Machine-learning estimates, not calculations

[surrogate r²SCAN+rVV10] cubic ScAl3(100)/hexagonal PdTe(10-10) interface: work of interfacial separation = 2 J/m2
[surrogate r²SCAN+rVV10] tetragonal Ta2B(001)/cubic KZnF3(100) interface (remark: this method failed a lab check: work of separation): work of interfacial separation = 2 J/m2
[surrogate r²SCAN+rVV10] cubic Ti2C(100)/hexagonal Be(0001) interface: work of interfacial separation = 3 J/m2
[surrogate r²SCAN+rVV10] L12 TmIn3(110)/trigonal BeF2(01-11) interface (remark: this method failed a lab check: work of separation): work of interfacial separation = 1 J/m2